# Predictions of a model fitted to DFT for materials that may not exist

* Ac3O4 (space group #164): ML-r²SCAN volumetric mass density 8.65 g/cm3
* Ag2Ga2Se3S (space group #5): ML-r2SCAN+rVV10 and r2SCAN maximum longitudinal piezoelectric strain coefficient 7.0 pC/N
* Y4Ti9Bi2O27 (space group #164): ML-GW (G0W0@r2SCAN) estimated lowest direct energy gap with spin–orbit effects 4.09 eV
* SrCuScTe3 (space group #11): ML-r2SCAN+SOC spin-splitting energy ΔE (VB) 0.00 meV
* GeRh3 (space group #221): ML-r²SCAN vibrational Helmholtz free energy at 200 K 7.8 meV per atom
* Ag2TeS3 (space group Pnma): ML-r2SCAN+rVV10 shifted to the HSE06 gap RI at 589 nm (along c) 3.20
* SrZn2 (space group Imma): ML-r2SCAN+rVV10 Young's modulus (Y) 44.5 GPa
* PdIrTi4 (space group #162): ML-r2SCAN+rVV10 transverse sound velocity 2.91 km s⁻¹